| formula | space group | theory | remark | result |
|---|---|---|---|---|
| junction between InAs and In₀.₄₃₇₅Al₀.₁₈₇₅Ga₀.₃₇₅As₀.₈₇₅P₀.₁₂₅ (substrate: InP(001)) | - | ML-HSE06+SOC | this method failed a lab check | ΔE_v (InAs relative to In₀.₄₃₇₅Al₀.₁₈₇₅Ga₀.₃₇₅As₀.₈₇₅P₀.₁₂₅) 0.25 eV |
| NaBaPbTaO₆ | #216 | ML-HSE06 | - | formation energy -2.19 eV atom⁻¹ |
| film of AlTaO₄ (010) [Pbcn] on SrBi₂O₄ (100) [C2/m] | - | ML-r2SCAN+rVV10 with HSE06 band edges | - | ΔE_v (AlTaO₄ relative to SrBi₂O₄) -0.38 eV |
| PbHg₅Cd₁₂O₆S₁₂ | #8 | ML-r2SCAN+rVV10 | - | G 13.4 GPa |